SnZn₂GeP₄ (I4̄, #82) / ML-r2SCAN / hole mass (in the ab plane) 0.40 m_e
TaHgCsCl₆ (P312, #149) / ML-r²SCAN+rVV10 / hole mass (in the ab plane) 10.8 m_e
AmMn₃Ra₄O₁₂ (R3̄m, #166) / ML-r²SCAN+U / hole mass (in the ab plane) 10.2 m_e
Cd₂TeS (R3m, #160) / ML-r²SCAN+rVV10 / hole mass (in the ab plane) 0.40 m_e
Sr3NiTa2O9 (P-3m1) / ML-r2SCAN / hole mass (in the ab plane) 1.80 m_e
Ca₃As₂ (P3̄m1, #164) / ML-r²SCAN+rVV10 / hole mass (in the ab plane) 1.88 m_e
Cs2HfBrCl5 (I4mm) / ML-r²SCAN+rVV10 / hole mass (in the ab plane) 2.43 m_e
Na2OsBr6 (P-31m) / ML-r²SCAN+rVV10 / hole mass (in the ab plane) 5.3 m_e